Estimates from a network trained on simulations for materials that may not exist:

With ML-r²SCAN, we obtain for the Ra$_2$OsO$_6$(100) surface (space group Fm$\bar{3}$m) an ionization energy of 4.74 eV.

Calculations on the LiGaSe$_2$(101) surface (space group I$\bar{4}$2d) with ML-r²SCAN yield an ionization energy of 5.66 eV.

With ML-r²SCAN, we obtain for the As$_4$Te$_4$(100) surface (space group P2$_1$/c) an ionization energy of 4.93 eV.

Calculations on the Ti$_3$MnO$_8$(041) surface (space group Cmmm) with ML-r²SCAN yield an ionization energy of 7.24 eV.

Calculations on the (10-12) surface of CaF2 (space group P63/mmc) with ML-r²SCAN yield an ionization energy of 7.45 eV.

With ML-r2SCAN+rVV10, we obtain for the Zn$_2$Cd$_4$Se$_3$S$_3$(001) surface (space group C2) an ionization energy of 5.97 eV.

With ML-r²SCAN, we obtain for the CdGeMoO$_6$(11$\bar{2}$0) surface (space group P3) an ionization energy of 7.72 eV.

With ML-r2SCAN+rVV10, we obtain for the ScIn$_3$O$_6$(001) surface (space group I4$_1$/amd) an ionization energy of 6.35 eV.

With ML-r2SCAN+rVV10, we obtain for the SbH$_6$C$_4$O$_4$(001) surface (space group P2$_1$/m) an ionization energy of 5.73 eV.

Calculations on the Ba$_2$GeTe$_4$(10$\bar{1}$) surface (space group P2$_1$/m) with ML-r²SCAN yield an ionization energy of 4.14 eV.

Calculations on the ZnSnSeO$_6$(100) surface (space group P4$_2$nm) with ML-r²SCAN yield an ionization energy of 8.03 eV.

With ML-r²SCAN, we obtain for the Na$_2$Al$_2$O(GaO$_3$)$_2$(13$\bar{3}$) surface (space group Cc) an ionization energy of 5.81 eV.

With ML-r2SCAN+rVV10, we obtain for the Sr$_5$P$_4$SeS$_{10}$(110) surface (space group C2/c) an ionization energy of 5.19 eV.

Calculations on the KBeScTe$_3$(001) surface (space group Cmcm) with ML-r2SCAN+rVV10 yield an ionization energy of 4.79 eV.

With ML-r²SCAN, we obtain for the (02-21) surface of Ba3Mg8Mn(PO4)8 (space group P-3) an ionization energy of 4.85 eV.

Calculations on the In$_5$As$_3$SeS$_3$(010) surface (space group Pc) with ML-r2SCAN+rVV10 yield an ionization energy of 5.61 eV.

With ML-r2SCAN+rVV10, we obtain for the ordered Sn$_{0.5}$Si$_{0.5}$AuSe$_2$(011) surface (space group C222$_1$) an ionization energy of 5.70 eV.

With ML-r²SCAN, we obtain for the (110) surface of Mg2GeO4 (space group I-42m) an ionization energy of 7.18 eV.

Calculations on the MgZrSe$_2$(0001) surface (space group P6$_3$/mmc) with ML-r2SCAN+rVV10 yield an ionization energy of 3.59 eV.

Calculations on the (1 1 0) orthorhombic CaPdSe2 surface (space group No. 63) with ML-r²SCAN yield an ionization energy of 4.45 eV.

Calculations on the Na$_2$CaF$_4$(111) surface (space group Pbam) with ML-r²SCAN yield an ionization energy of 7.32 eV.

Calculations on the K$_6$Si$_2$OSe$_6$(010) surface (space group P2$_1$/c) with ML-r²SCAN yield an ionization energy of 3.81 eV.

With ML-r²SCAN, we obtain for the CaThHfPN$_5$(011) surface (space group Fmmm) an ionization energy of 4.52 eV.

Calculations on the AgCdInS$_3$(010) surface (space group Cm) with ML-r²SCAN yield an ionization energy of 5.95 eV.